Machine-learning estimates, not calculations

1. Ru(0001) bonded to C49-structured TiSi2(010): surrogate r2SCAN+rVV10 (remark: this method has passed no lab check, and failed one on pairs that react) interface separation energy 4.76 J m⁻²
2. PdGa(110) [P213]/TaIr3(111) [Pm-3m]: surrogate r2SCAN+rVV10 work of separation per unit area 3.75 J m⁻²
3. ZrTe(10-10) [P-6m2]/Ti5Si3(0001) [P63/mcm]: surrogate r2SCAN+rVV10 work of separation per unit area 1.61 J m⁻²
4. Cs(110) [Im-3m]/CsBr(110) [Pm-3m]: surrogate r2SCAN+rVV10 (remark: this method failed a lab check: work of separation) work of separation per unit area 0.23 J m⁻²